Calculated results with some random noise added

With approximate HSE06, we obtain for C on O's site next to Ca on Hf's site in monoclinic HfO2 [P21/c] (remark: the host may rearrange around C_O–Ca_Hf(+1)) a transition level above valence band (+2/+1) of 3.42 eV.
With approximate HSE06, we obtain for substitutional S on the C site neighboring substitutional Mg on the Si site in 4H-SiC (remark: at or just beyond a band edge in HSE06) a transition level above valence band (+2/+1) of 0.14 eV.
Calculations on Mg on Hf's site next to Si on Hf's site in HfZrO4 [Pc] (an ordered alloy) with approximate HSE06 (remark: the host may rearrange around Mg_Hf–Si_Hf(+1); a lower state of Mg_Hf–Si_Hf(+1) may be missing; the host may rearrange around Mg_Hf–Si_Hf(0)) yield a transition level above valence band (+1/0) of 0.58 eV.
With approximate HSE06, we obtain for a vacant Al site neighboring substitutional Si on the Al site in alpha-Al2O3 (remark: Si_Al–v_Al(+2) can rearrange into a lower defect; the host may rearrange around Si_Al–v_Al(+2); Si_Al–v_Al can rearrange into a lower defect) a transition level above valence band (+2/+1) of 0.08 eV.